Surrogate-model predictions

| Compound | Theory | Remark | Work of separation [J m⁻²] |
|---|---|---|---|
| WC(10-10) on an AlN(10-10) substrate | ML-predicted r2SCAN+rVV10 | this method failed a lab check: work of separation | 2.16 |
| TiSe(10-10) on a SrCN2(11-20) substrate | ML-predicted r2SCAN+rVV10 | this method failed a lab check: work of separation | 0.54 |
| NiSb(10-10) on a Si(100) substrate | ML-predicted r2SCAN+rVV10 | this method failed a lab check: work of separation | 1.81 |
| Pm-3m SrMg(100) on I4/mmm In(001) | ML-predicted r2SCAN+rVV10 | - | 1.55 |